Machine-learning estimates, not calculations

Compound & Functional & Work of separation (WoS) [J/m^2] \\
\hline
Y$_{2}$BiO$_{2}$(001) (I4/mmm) covered by ThTe(100) (Pm$\bar{3}$m) & ML-r²SCAN+rVV10 & 3.5 \\